formula  symmetry  system  method  electron work function [eV]
Li5MgPb3  P63/mcm  (11-22) surface  ML-DFT-r2SCAN  3.62
tetragonal MgTl2  I4/mmm, No. 139  (101) face  ML-DFT-r2SCAN  3.72